Neural-network predictions for real and hypothetical materials

[ML-DFT-r2SCAN] HfHg6O8 in C2/m: hole effective mass mh* = 1.71 m0
[ML-r2SCAN+U] Mg5CoO6 in C2/m, at 300 K: isotopically pure κph = 24.1 W/mK
[an ML model of the study of a defect (r2SCAN, against HSE06's band edges, with one trapped carrier's self-interaction removed)] Sc2O3 in R-3c, Bi_i defect (remark: further charges may be stable): ΔHf of the defect at EF = E_VBM + Eg/2 in its most favorable growth limit = 5.23 eV
[ML-r2SCAN with HSE06's shift] amorphous Y41Mg29Mn26Si4 oxide (remark: a learned potential made the glass; this method failed a lab check): estimated Tauc optical gap = 3.92 eV
[ML-DFT-r2SCAN] Li2Te2O5 in Pbcn, (110) facet: ionisation energy = 6.16 eV
[ML-DFT-HSE06] MoAsO4F in C2/c, (110) facet, from the bulk band edges: ionisation energy = 9.08 eV
[ML-DFT-r2SCAN] AgAsO3 in R-3: high-frequency dielectric constant ε∞ (r2SCAN) = 4.41
[ML-r2SCAN+rVV10] amorphous Zr0.4Y0.34Hf0.26Ox (remark: a learned potential made the glass): Young's modulus of elasticity = 133 GPa
[ML-DFT-r2SCAN] MnEr2 in Pnma: electrical resistivity at 300 K = 133 μΩ-cm
[ML-DFT-r2SCAN] Pd2IrY8 in C2/m: plasma energy = 2.02 eV
[ML-DFT-r2SCAN] amorphous As60Sr40 oxynitride with 23% N (remark: a learned potential made the glass): estimated band gap including tail states = 2.77 eV
[ML-r2SCAN+rVV10 with HSE06 band edges] Pnma NdScO3(001) on P-43m Cu3VS4(100) (remark: 4f levels left out): valence band lineup (NdScO3 measured from Cu3VS4) = -1.20 eV
[ML-r2SCAN+rVV10 with HSE06 band edges] CuPd(110) bonded to rutile-structured MgF2(100): ΦBn = 2.96 eV
[ML-DFT-HSE06] CsSr2GdSn12O16 in P3: estimated bandgap = 2.47 eV
[ML-r2SCAN+rVV10] Ge in R-3m, dilute Zr solute: ΔH_sol (elemental solute reference) = 0.65 eV
[ML-r2SCAN on a learned potential's paths] Ba2CaYTe4 in P2/m, Te migration by the vacancy mechanism, path: the easiest: diffusion barrier = 1.94 eV